Surrogate-model predictions for materials that may not exist (not first-principles results).

[ML-r²SCAN] Ge3Pd4Pt3Y2 [Pmmm, orthorhombic]: ρλ product along the least favorable axis = 32.3 ×10⁻¹⁶ Ω m²
[ML-r2SCAN+rVV10] Ba6PdSb2 (barium palladium antimonide) [P-62m, hexagonal]: ρλ product along the least favorable axis = 94 ×10⁻¹⁶ Ω m²
[ML-r²SCAN] intermetallic CrIr2 [I4/mmm, tetragonal]: ρλ product along the least favorable axis = 16.2 ×10⁻¹⁶ Ω m²
[ML-r²SCAN] intermetallic LaRhGa11 [C2/m, monoclinic]: ρλ product along the least favorable axis = 19.6 ×10⁻¹⁶ Ω m²
[ML-r²SCAN] Nb12Ge3As [Pmmm]: ρλ product along the least favorable axis = 12.8 ×10⁻¹⁶ Ω m²
[ML-r²SCAN] AgCaGe3Sn2Sr7Zn [C2/m, monoclinic]: ρλ product along the least favorable axis = 247 ×10⁻¹⁶ Ω m²
[ML-r²SCAN] Sc2Ir4RhAs3 (scandium iridium rhodium arsenide) [P-4m2, tetragonal]: ρλ product along the least favorable axis = 33.7 ×10⁻¹⁶ Ω m²
[ML-r²SCAN] Al3Re4Ir3Pt3 [R-3m]: ρλ product along the least favorable axis = 33.8 ×10⁻¹⁶ Ω m²
[ML-r²SCAN] intermetallic Y6CrIn2 [Pmm2, orthorhombic]: ρλ product along the least favorable axis = 104 ×10⁻¹⁶ Ω m²
[ML-r²SCAN] intermetallic Mg2Zn2Sn [Cmmm, orthorhombic]: ρλ product along the least favorable axis = 11.2 ×10⁻¹⁶ Ω m²
[ML-r²SCAN] intermetallic PtFe7Zn4 [P-1, triclinic]: ρλ product along the least favorable axis = 15.9 ×10⁻¹⁶ Ω m²
[ML-r²SCAN] intermetallic ZrRh2Cu [P4/mmm, tetragonal]: ρλ product along the least favorable axis = 12.9 ×10⁻¹⁶ Ω m²
[ML-r²SCAN] intermetallic Mg5PtAu2 [Amm2, orthorhombic]: ρλ product along the least favorable axis = 14.5 ×10⁻¹⁶ Ω m²
[ML-r²SCAN] intermetallic ZrRhPtCu [Pmmm, orthorhombic]: ρλ product along the least favorable axis = 40.7 ×10⁻¹⁶ Ω m²
[ML-r²SCAN] Pd4Au3Si [I4/mmm]: ρλ product along the least favorable axis = 15.1 ×10⁻¹⁶ Ω m²
[ML-r²SCAN] Sr3Mg2Sc [P-3m1]: ρλ product along the least favorable axis = 34.3 ×10⁻¹⁶ Ω m²
[ML-r2SCAN+rVV10] As2La6Se3Sn [C2/m, monoclinic]: ρλ product along the least favorable axis = 31.2 ×10⁻¹⁶ Ω m²
[ML-r²SCAN] LaVGe3 [P63/mmc]: ρλ product along the least favorable axis = 266 ×10⁻¹⁶ Ω m²
[ML-r²SCAN] Ca2Fe2Ga13Pt3Sr2 [P-4m2, tetragonal]: ρλ product along the least favorable axis = 77 ×10⁻¹⁶ Ω m²
[ML-r²SCAN] Sm2NbSi3Rh2 [Pmn21]: ρλ product along the least favorable axis = 44.1 ×10⁻¹⁶ Ω m²
[ML-r²SCAN] intermetallic Hf4CoPt3 [Pm, monoclinic]: ρλ product along the least favorable axis = 29.1 ×10⁻¹⁶ Ω m²
[ML-r²SCAN] Ca2Fe2SbSi2 [C2/m, monoclinic]: ρλ product along the least favorable axis = 87 ×10⁻¹⁶ Ω m²
[ML-r²SCAN] intermetallic Pd2Ga2Al [Imma, orthorhombic]: ρλ product along the least favorable axis = 16.9 ×10⁻¹⁶ Ω m²
[ML-r²SCAN] intermetallic Y5OsCo4 [P4/mmm, tetragonal]: ρλ product along the least favorable axis = 50 ×10⁻¹⁶ Ω m²
[ML-r²SCAN] SrAu6Si [R-3m]: ρλ product along the least favorable axis = 28.4 ×10⁻¹⁶ Ω m²
[ML-r²SCAN] V4W2Ge3 (vanadium tungsten germanide) [P-3m1, trigonal]: ρλ product along the least favorable axis = 20.9 ×10⁻¹⁶ Ω m²
[ML-r²SCAN] intermetallic Mg6Co5Pt [Immm, orthorhombic]: ρλ product along the least favorable axis = 21.5 ×10⁻¹⁶ Ω m²
[ML-r²SCAN] intermetallic Ho12Pt7In [I4/mcm, tetragonal]: ρλ product along the least favorable axis = 35.1 ×10⁻¹⁶ Ω m²
[ML-r²SCAN] As2C2Hf3Ta [P3m1, trigonal]: ρλ product along the least favorable axis = 30.4 ×10⁻¹⁶ Ω m²
[ML-r2SCAN+rVV10] intermetallic Pd3Hg4 [P4/mmm, tetragonal]: ρλ product along the least favorable axis = 17.6 ×10⁻¹⁶ Ω m²
[ML-r²SCAN] Ga7InLaPd15Pt4 [P31m, trigonal]: ρλ product along the least favorable axis = 31.2 ×10⁻¹⁶ Ω m²
[ML-r²SCAN] intermetallic Mg3Au4Ga2 [C2/m, monoclinic]: ρλ product along the least favorable axis = 14.8 ×10⁻¹⁶ Ω m²